Surrogate-model predictions

theta-Al2O3, Li_i-F_O associate by surrogate DFT-HSE06 → complex binding energy (energy released on pairing) for neutral defects 2.16 eV
zinc-blende GaP (F-43m), C on Ga's site next to Te on P's site by ML-estimated DFT-HSE06 → complex binding energy (energy released on pairing) for C_Ga′ + Te_P• → (C_Ga–Te_P)× 1.38 eV